# Surrogate-model predictions for real and hypothetical materials

ML-r²SCAN predicts that Y2Pt3GaSi4 (P-4m2) has a resistivity times mean free path along best axis of 13.7 ×10⁻¹⁶ Ω m².